Machine-learning estimates, not calculations

According to estimated r2SCAN+rVV10, Cu₃Au(111) in contact with AlN(11−20) (remark: this method failed its lab check) has a work of separation of 1.63 J/m².
According to estimated r2SCAN+rVV10, a film of monoclinic Ir₄Si₅(001) on hexagonal InN(10-10) (remark: this method failed a lab check: work of separation) has a work of separation of 3.53 J/m².
According to estimated r2SCAN+rVV10, P2/c Lu2WO6(001) on R3c BiAlO3(11-20) has a work of separation of 2.64 J/m².
At the estimated r2SCAN+rVV10 level, a film of cubic Na(100) on tetragonal Y₂Ge₂O₇(001) (remark: this method failed a lab check: work of separation) shows a work of separation of 0.77 J/m².
At the estimated r2SCAN+rVV10 level, a film of cubic AlAs(111)A on cubic GaP(111)B shows a work of separation of 2.79 J/m².
According to estimated r2SCAN+rVV10, P6/mmm NbAu2(11-20) on I4/mcm Ir3Si(110) has a work of separation of 4.91 J/m².
At the estimated r2SCAN+rVV10 level, a film of trigonal TiS₂(0001) on cubic CaF₂(111) shows a work of separation of 0.24 J/m².
At the estimated r2SCAN+rVV10 level, Zr(0001) in contact with B-terminated AlB₂(0001) (remark: this method has passed no lab check, and failed one on pairs that react) shows a work of separation of 5.23 J/m².
According to estimated r2SCAN+rVV10, a film of monoclinic Ta₂O₅(100) on rhombohedral IrF₃(01-12) has a work of separation of 1.37 J/m².
According to estimated r2SCAN+rVV10, a film of hexagonal Zr₅Si₃(10-11) on cubic Na₂S(111) (remark: this method failed a lab check: work of separation) has a work of separation of 0.92 J/m².
According to estimated r2SCAN+rVV10, a film of tetragonal Ti₅Te₄(100) on cubic AcH₂(110) has a work of separation of 0.73 J/m².
At the estimated r2SCAN+rVV10 level, a film of hexagonal Mg(0001) on cubic RuAl(110) shows a work of separation of 2.74 J/m².
At the estimated r2SCAN+rVV10 level, Ru(0001) in contact with MoSi₂(110) (remark: this method has passed no lab check, and failed one on pairs that react) shows a work of separation of 4.84 J/m².
At the estimated r2SCAN+rVV10 level, a film of rhombohedral Sr₃V₂O₈(01-15) on orthorhombic PdS₂(001) shows a work of separation of 0.38 J/m².
According to estimated r2SCAN+rVV10, a film of hexagonal LaCu₂(10-11) on cubic PbSe(100) (remark: this method failed a lab check: work of separation) has a work of separation of 1.42 J/m².
At the estimated r2SCAN+rVV10 level, a film of cubic Be₂C(111) on rhombohedral ScCl₃(0001) shows a work of separation of 0.27 J/m².